# Estimates from a network trained on simulations

[ML-r²SCAN] CuRh2Ge in Cmcm: Drude plasma frequency = 4.59 eV
[ML-r²SCAN] Au₈Pt₃Pd₃Sr₂Ba₂ in Pmc2₁: Drude plasma frequency = 3.00 eV
[ML-r²SCAN] Sc₃Mn in P2/c: Drude plasma frequency = 1.38 eV
[ML-r²SCAN] Ti6O in R-3: Drude plasma frequency = 2.13 eV
[ML-r²SCAN] CaV3Au9 in C2/m: Drude plasma frequency = 2.44 eV
[ML-r²SCAN] Sc2HfNi4Ge4 in Immm: Drude plasma frequency = 2.72 eV
[ML-r²SCAN] Pd₅Rh₄ in I4/mmm: Drude plasma frequency = 5.96 eV
[ML-r²SCAN] Au₁₆Sc₃Mg₉Y₄ in P4/mmm: Drude plasma frequency = 5.26 eV
[ML-r²SCAN] Mg₃BiRh₂Zr₃ in P3̄m1: Drude plasma frequency = 2.82 eV
[ML-r²SCAN] Pa6MnNi2 in P-62m: Drude plasma frequency = 2.76 eV
[ML-r²SCAN] Ti₄WTa in P3̄m1: Drude plasma frequency = 3.49 eV
[ML-r2SCAN+rVV10] Bi₅Nb₃Zr₁₀ in P4/nmm: Drude plasma frequency = 2.54 eV
[ML-r²SCAN] Cu₄InAl₆Mg₃Sr₁₂ in Pmm2: Drude plasma frequency = 2.35 eV
[ML-r²SCAN] Zn₅IrBa in P4/mmm: Drude plasma frequency = 4.29 eV
[ML-r²SCAN] Ag₅CoSr₄ in P4/mmm: Drude plasma frequency = 3.74 eV
[ML-r²SCAN] Zn₆Cu₅Fe in P1: Drude plasma frequency = 4.71 eV